| compound | space group | method | result |
|---|---|---|---|
| LaAgOS | R-3m | ML-r2SCAN and r2SCAN+rVV10 | high-frequency dielectric constant ε∞ 5.97 |
| Cs₃BiU₂S₉ | P-3m1 | ML-r2SCAN meta-GGA | high-frequency dielectric constant ε∞ (r2SCAN) 9.4 |
| Lu₂Ge₄O₁₁ | P-1 | ML-r2SCAN meta-GGA | high-frequency dielectric constant ε∞ 3.39 |
| NaTlSrF₆ | P-31c | ML-r2SCAN meta-GGA | high-frequency dielectric constant ε∞ (r2SCAN) 2.16 |
| MgCd₂Si₃P₆ | P2₁/m | ML-r2SCAN meta-GGA | high-frequency dielectric constant ε∞ (r2SCAN) 9.2 |
| BaUSb3Mo6O26 | P21/c | ML-r2SCAN meta-GGA | high-frequency dielectric constant ε∞ 4.03 |
| CsMnBr₃ | R-3m | ML-HSE06 hybrid DFT | high-frequency dielectric constant ε∞ 3.26 |
| AcAl₃O₆ | P2₁ | ML-r2SCAN meta-GGA | high-frequency dielectric constant ε∞ 3.05 |
| C₉H₁₄N₂O₂ | P-1 | ML-r2SCAN meta-GGA | high-frequency dielectric constant ε∞ (r2SCAN) 2.63 |
| SrZr₃Sn₃Se₈S₃ | Pnma | ML-r2SCAN meta-GGA | high-frequency dielectric constant ε∞ (r2SCAN) 9.5 |
| Ba₂PCl | I4₁/amd | ML-HSEsol | high-frequency dielectric constant ε∞ 5.12 |
| CsMnF₄ | P2₁/c | ML-r2SCAN+U and HSE06 | high-frequency dielectric constant ε∞ 2.37 |
| Sc₃InO₆ | Ia-3 | ML-r2SCAN meta-GGA | high-frequency dielectric constant ε∞ 4.21 |
| SmCoO₃ perovskite | - | ML-PBEsol+U | high-frequency dielectric constant ε∞ 8.3 |
| CsPrMnTe3 | Cmcm | ML-r2SCAN meta-GGA | high-frequency dielectric constant ε∞ (r2SCAN) 5.88 |
| Na₄Fe₃Ti₃O₁₂I | P-43n | ML-r2SCAN meta-GGA | high-frequency dielectric constant ε∞ (r2SCAN) 3.39 |
| Y₂Ru₂O₇ | C2/m | ML-r2SCAN meta-GGA | high-frequency dielectric constant ε∞ 6.26 |
| Mg₂MnBi₄PdO₁₂ | P2₁2₁2₁ | ML-HSE06 hybrid DFT | high-frequency dielectric constant ε∞ 6.11 |
| Al₁₇O₂₁P₃ | P1 | ML-HSE06 hybrid DFT | high-frequency dielectric constant ε∞ 3.23 |
| MnC₂O₂N₂H₆I₂ | P-1 | ML-r2SCAN meta-GGA | high-frequency dielectric constant ε∞ (r2SCAN) 3.18 |
| LaTa₃O₆ | P6₃22 | ML-HSE06 hybrid DFT | high-frequency dielectric constant ε∞ 7.34 |
| fergusonite TmNbO₄ | - | ML-HSE06 hybrid DFT | high-frequency dielectric constant ε∞ 4.30 |
| CdCu₃O₄ | P-43m | ML-r2SCAN meta-GGA | high-frequency dielectric constant ε∞ 7.20 |
| Y₆CoI₁₀ | P-1 | ML-r2SCAN+rVV10 and HSE06 | high-frequency dielectric constant ε∞ 6.00 |
| NaCuS₄ | P2₁2₁2₁ | ML-HSE06 hybrid DFT | high-frequency dielectric constant ε∞ 5.25 |
| YbScO3 | P63cm | ML-r2SCAN meta-GGA | high-frequency dielectric constant ε∞ (r2SCAN) 4.31 |
| AgIn5S8 | P-42m | ML-HSE06 hybrid DFT | high-frequency dielectric constant ε∞ 5.49 |
| W2MgH12 | P-1 | ML-HSE06 hybrid DFT | high-frequency dielectric constant ε∞ 4.15 |
| Ba2CuO2Cl2 | C2/m | ML-HSEsol | high-frequency dielectric constant ε∞ 3.47 |
| PbAl(OH)2F3 | P-1 | ML-r2SCAN and r2SCAN+rVV10 | high-frequency dielectric constant ε∞ 2.85 |
| YAlSb6O12 | P21 | ML-r2SCAN meta-GGA | high-frequency dielectric constant ε∞ 4.28 |
| Bi2GaSe4Cl | C2/m | ML-HSE06 hybrid DFT | high-frequency dielectric constant ε∞ 9.4 |